Output of a DFT surrogate (not simulated directly).

Within ML-r2SCAN+rVV10 with HSE06 band edges, Fm-3m Ni(100) on P212121 As2O5(101) (remark: this method failed a lab check) is found to have an electron barrier of 0.4 eV.
a film of YCu5(10-10) (P6/mmm) on BaZnF4(110) (Cmc2_1), coincidence cell 3 was studied in ML-r2SCAN+rVV10 (remark: this method failed a lab check), where its work of separation equals 1.7 J/m².
Within ML-r2SCAN+rVV10 with HSE06 band edges, BaMoO4(101) (I4_1/a) with an Ir(111) (Fm-3m) overlayer (remark: this method failed a lab check) is found to have an electron barrier of 1.9 eV.
Within ML-r²SCAN, a-La2O3-TiO2 (molar ratio 83.5:16.5) (remark: a learned potential made the glass) is found to have a static dielectric constant of 26.
ZnRe2N4 (P4/mmm, #123) was studied in ML-r²SCAN, where its predicted band gap equals 0.0 eV.
Within ML-RPBE, CeAuSi (210) (Pnma, #62) is found to have an adsorption energy of O by RPBE of -1.8 eV.
Within ML-r2SCAN+rVV10, the (01-13) surface of ScSiI (P-3m1) is found to have a surface energy of 0.4 J/m².
Within ML-r²SCAN, Ca2SF2 (I4/mmm, #139) is found to have a mean electron mass of 0.9 electron masses.
Within ML-r2SCAN+rVV10 with HSE06 band edges, ZnSnP2(110) (I-42d) with an Ir(110) (Fm-3m) overlayer, coincidence cell 4 (remark: this method failed a lab check) is found to have an electron barrier of 0.8 eV.
Within ML-r²SCAN, Sn(PF6)F (P1, #1) (remark: without LO-TO splitting) is found to have a top optical phonon of 858 cm⁻¹.
A vacancy on the Rb sublattice (V_{Rb}) in Rb2CdO2 (I-4, #82) was studied in ML-r2SCAN with HSE06 band edges (remark: further charges may be stable), where its transition level above valence band (0/-1) equals 0.9 eV.
a-Sc2O3-P2O5-BaO (molar ratio 72.6:16:11.3) was studied in ML-r²SCAN (remark: a learned potential made the glass), where its static dielectric constant equals 15.